README: all listed values are machine-learned estimates of what the stated method would give and should not be cited as calculations or measurements. Some random noise has been added.

We consider a layer of Nb(110) on a substrate of rock salt-structured TiN(110) with hydrogen at 3.4 atoms per nm² sandwiched between them (remark: this method has passed no lab check, and failed one on pairs that react), for which the ML-estimated r²SCAN+rVV10 film-substrate work of separation (including relaxation, with the impurity remaining on the surface where it is more stable) is 3.56 J m-2.
Q: What is the ML-estimated HSE06 interstitial trapping energy for a vacancy with one Bi on neighbouring lattice sites in Ge with one iron atom in an interstitial position attached (remark: all defects neutral)? A: 2.82 eV.
For interstitial cobalt sitting between the Au2Ga film and the Ge(001) surface (remark: an idealized interface), we find the ML-estimated r2SCAN segregation energy (best interface site versus semiconductor bulk, negative values favour pile-up) to be -2.1 eV.
The ML-estimated r2SCAN functional places the segregation energy (final minus initial energy as the dopant leaves the semiconductor interior for the best interface site) for substitutional sulfur at the interface of Hf3Si2 on Si(111) (remark: an idealized interface) at -2.1 eV.
For the interface segregation energy (referenced to the dopant inside the semiconductor, negative if the best interface site attracts it) for the sodium interstitial at the plane of contact between Nb3Ga and Si(111) (remark: an idealized interface), the ML-estimated r2SCAN value is about -1.3 eV.
Next is the Cu_Ge-Ga_Si complex in zinc-blende Si0.5Ge0.5 (long-range-ordered alloy), where ML-estimated HSE06 puts the binding energy (positive if they attract) (between neutral defects) at 0.3 eV.
Result for Ca on B's site next to Ge on B's site in BN (F-43m), ML-estimated HSE06 level, complex binding energy (neutral pair from neutral constituents, positive if bound): about 4.1 eV.
For a Cu–Zn defect pair (Cuᵢ–Zn(In)) in CuAu-I ordered InGaAs₂ (P4̄m2, an ordered alloy), we find the ML-estimated HSE06 binding energy (positive if they attract) (between neutral defects) to be 0.97 eV.
The predicted relaxed film-substrate work of separation for the Au(111)/rock salt-structured VC(001) stack with carbon at a coverage of 0.58 ML between the layers (remark: not checked against measurements), using ML-estimated r2SCAN, is 0.44 J m-2.
Result for Au at a substitutional site neighboring a vanadium interstitial defect in diamond-cubic germanium (Fd-3m), ML-estimated HSE06 level, binding energy (positive if they attract) (between neutral defects): about 2.00 eV.
Property: work of separation; system: the Cu(001)/Fe2P-structured Pd2Si(11-21) interface with 8.5e14 fluorine atoms per square centimetre (remark: not checked against measurements); ML-estimated r2SCAN value: 0.4 J m-2.
The dopant segregation energy (best interface site relative to the semiconductor interior, negative if the interface is preferred) that ML-estimated r2SCAN assigns to an interface between PtAl2 (relaxed from COD 9009032) and Si(110) containing the gold interstitial (remark: an idealized interface) is about -2.39 eV.
Note that the ML-estimated r2SCAN segregation energy (energy change on moving the dopant from inside the semiconductor to its most stable interface site) for interstitial tantalum at the junction of WSi2 (MoSi2 type) and Ge(001) (remark: an idealized interface) is -3.70 eV.
The binding energy (positive if they attract) (between neutral defects) for Ta replacing Ti next to the Pt interstitial in antiferrodistortive STO, according to ML-estimated HSE06, is about 0.5 eV.
